Output of a DFT surrogate for possibly hypothetical materials (not first-principles results).

Br₄Co₇H₇O₇Zr (Pmmn) by ML-r2SCAN+rVV10 shifted to the HSE06 gap => onset of direct absorption at 10 per μm 4.15 eV
SrNa2ZrF8 (Pmmm) by ML-r2SCAN shifted to the HSE06 gap => onset of direct absorption at 10 per μm 8.94 eV
Cl₃La₃O₆U (P6₃/m) by ML-r2SCAN shifted to the HSE06 gap => onset of direct absorption at 10 per μm 4.03 eV
FSrTe (C2/m) by ML-r2SCAN+rVV10 shifted to the HSE06 gap => onset of direct absorption at 10 per μm 3.05 eV
Bi₄HgIn₂Se₄Te₆ (C2) by ML-r2SCAN+rVV10 shifted to the HSE06 gap => onset of direct absorption at 10 per μm 1.75 eV
CsRbNpO4 (I4mm) by ML-r2SCAN shifted to the HSE06 gap => onset of direct absorption at 10 per μm 4.33 eV
N2H6S2 (P2/m) by ML-r2SCAN+rVV10 shifted to the HSE06 gap => onset of direct absorption at 10 per μm 4.93 eV
O₁₅RhSi₄Sr₃Ta (Pm) by ML-r2SCAN shifted to the HSE06 gap => onset of direct absorption at 10 per μm 5.08 eV
Sr3As4 (Fdd2) by ML-r2SCAN+rVV10 shifted to the HSE06 gap => onset of direct absorption at 10 per μm 1.75 eV
CsNbO₈S₂ (C2/m) by ML-r2SCAN+rVV10 shifted to the HSE06 gap => onset of direct absorption at 10 per μm 3.54 eV
barium calcium phosphide BaCa₂P₂ (P-3m1) by ML-r2SCAN+rVV10 shifted to the HSE06 gap => onset of direct absorption at 10 per μm 2.65 eV
yttrium cadmium scandium telluride YCd₂Sc₃Te₈ (R-3m) by ML-r2SCAN+rVV10 shifted to the HSE06 gap => onset of direct absorption at 10 per μm 2.26 eV
Hf3Sn3As2S2O13 (P212121) by ML-r2SCAN shifted to the HSE06 gap => onset of direct absorption at 10 per μm 4.21 eV
bismuth zinc iron oxide BiZn₂FeO₆ (R3) by ML-r2SCAN+U shifted to the HSE06 gap => onset of direct absorption at 10 per μm 2.84 eV
C₆H₁₆Cu₂F₄N₂O₆As₂ (P2₁/c) by ML-r2SCAN+rVV10 shifted to the HSE06 gap => onset of direct absorption at 10 per μm 5.68 eV
CaMnOS (Cmc2₁) by ML-r2SCAN shifted to the HSE06 gap => onset of direct absorption at 10 per μm 4.10 eV